Machine-learning estimates, not calculations

| Crystal | Case | Functional | Pair binding energy (Y_Zn^+ + vanadium_i^3+ -> (Y_Zn–vanadium_i)^4+, > 0 is attractive) [eV] |
|---|---|---|---|
| ZnO (zinc oxide) | complex formed by an interstitial vanadium atom and an Y-on-Zn substitution | ML-predicted hybrid DFT (HSE06) | -1.43 |